Approximate values from a learned model for materials that may not exist (not first-principles results):

K3SbO (Cm) | ML-r²SCAN+rVV10 | formation energy per atom -1.05 eV per atom
Cs3Al3SiGe2O12 (P-1), (011) surface | ML-r²SCAN | ionization energy 4.99 eV
amorphous Ge30S59As11 | an ML model of a learned potential | ρ 2.83 g/cm³
Al₅ZnGeAs₅S₃ (Cm, monoclinic) | ML-r²SCAN+rVV10 | hole eff. mass 0.57 m0